SnO2 (110)–TiN (001) interface | ML-r2SCAN+rVV10 (remark: this method failed a lab check) | work of separation (WoS): 1.74 J m⁻²
CoSi (001)–Ni (001) interface | ML-r2SCAN+rVV10 (remark: this method failed a lab check) | work of separation (WoS): 4.30 J m⁻²
C-terminated MoC (0001)–Sc (0001) interface | ML-r2SCAN+rVV10 (remark: this method failed a lab check) | work of separation (WoS): 6.27 J m⁻²
LaAlO3 (10−14)–W (110) interface | ML-r2SCAN+rVV10 (remark: this method failed a lab check) | work of separation (WoS): 1.86 J m⁻²